Surrogate-model predictions for known or invented materials (not calculations):

Task: estimate the ML-r2SCAN result for Y7Al6Cu3Ge3 [P-3m1].
Answer: bare plasma frequency ωpl 2.41 eV

Q: What does ML-r2SCAN give for CoPt6Mg [P321]?
A: The bare plasma frequency ωpl is 4.33 eV.

Task: estimate the ML-r2SCAN result for TiMn3Nb2W4 [Cmmm].
Answer: bare plasma frequency ωpl 3.69 eV

Task: estimate the ML-r2SCAN, from the Fermi surface result for Mn2Zn2PdRuAu2 [P4mm].
Answer: average Drude plasma frequency 3.99 eV

Task: estimate the ML-r2SCAN+rVV10 result for NiNbTe5 [Cmcm].
Answer: bare plasma frequency ωpl 2.95 eV

Q: What does ML-r2SCAN give for NbPtB [Cmcm]?
A: The bare plasma frequency ωpl is 4.92 eV.

Task: estimate the ML-r2SCAN result for RuLiPt [P4/nmm].
Answer: bare plasma frequency ωpl 6.02 eV

Task: estimate the ML-r2SCAN result for TaVMo2B4 [Amm2].
Answer: bare plasma frequency ωpl 5.25 eV

Q: What does ML-r2SCAN give for La6Zr6ZnCrSn4 [C2]?
A: The bare plasma frequency ωpl is 1.70 eV.

Task: estimate the ML-r2SCAN result for CaAg4Al2 [I4/mmm].
Answer: bare plasma frequency ωpl 5.47 eV

Task: estimate the ML-r2SCAN+rVV10 result for LaPdGa6 [P4/mmm].
Answer: bare plasma frequency ωpl 4.80 eV

Task: estimate the ML-r2SCAN result for SrAgGe2 [Cmcm].
Answer: bare plasma frequency ωpl 4.35 eV

Q: What does ML-r2SCAN give for SrRhGa4 [Pmma]?
A: The bare plasma frequency ωpl is 3.95 eV.

Q: What does ML-r2SCAN give for Ba6Cu7Si8Ni [P-1]?
A: The bare plasma frequency ωpl is 2.54 eV.

Q: What does ML-r2SCAN give for PdCu2Be3 [P-3m1]?
A: The bare plasma frequency ωpl is 7.66 eV.

Q: What does ML-r2SCAN give for Sr2Ni5Si4 [Fmmm]?
A: The bare plasma frequency ωpl is 3.74 eV.

Task: estimate the ML-r2SCAN result for TaCuNiAu5 [R-3].
Answer: bare plasma frequency ωpl 3.64 eV

Q: What does ML-r2SCAN, from the Fermi surface give for NbP2Ir2Pt2 [R3]?
A: The average Drude plasma frequency is 2.72 eV.

Q: What does ML-r2SCAN give for Fe2Ir9Rh [P4/mmm]?
A: The bare plasma frequency ωpl is 4.25 eV.

Task: estimate the ML-r2SCAN+rVV10, from the Fermi surface result for Dy3Be6Co9Sn10Ge8 [Cmmm].
Answer: average Drude plasma frequency 2.49 eV

Q: What does ML-r2SCAN give for YRh3C [Pm-3m]?
A: The plasma energy ħω_p (r2SCAN) is 1.89 eV.

Q: What does ML-r2SCAN give for Sc4Ga2Fe6Si2Ge [Cmmm]?
A: The bare plasma frequency ωpl is 2.15 eV.

Task: estimate the ML-r2SCAN+rVV10 result for Ba5CuTe4 [I4/m].
Answer: bare plasma frequency ωpl 1.28 eV

Task: estimate the ML-r2SCAN result for Ti3Rh2Pd2 [C2/m].
Answer: bare plasma frequency ωpl 2.77 eV

Task: estimate the ML-r2SCAN result for Al5ZnSb5Pt [Imm2].
Answer: bare plasma frequency ωpl 2.15 eV

Task: estimate the ML-r2SCAN result for Ac2Fe3Pt3 [P21/m].
Answer: bare plasma frequency ωpl 2.40 eV

Task: estimate the ML-r2SCAN result for Ti3ZnPd2Pt [P4mm].
Answer: bare plasma frequency ωpl 3.28 eV

Q: What does ML-r2SCAN give for Hf3V4ZnN [I4/mmm]?
A: The bare plasma frequency ωpl is 2.01 eV.

Task: estimate the ML-r2SCAN result for VNiIr6 [P4/mmm].
Answer: bare plasma frequency ωpl 5.25 eV

Task: estimate the ML-r2SCAN result for TcAl15C8 [P3m1].
Answer: bare plasma frequency ωpl 2.12 eV

Q: What does ML-r2SCAN give for Cu6RhGeS8 [F-43m]?
A: The bare plasma frequency ωpl is 2.27 eV.

Task: estimate the ML-r2SCAN+rVV10 result for ZrTeSe2 [P21/m].
Answer: bare plasma frequency ωpl 0.94 eV